Crystal & Symmetry & Functional & Bulk modulus [GPa] \\
\hline
Sc$_3$PtO$_6$ & R-3, No. 148 & ML-DFT-r2SCAN & 185 \\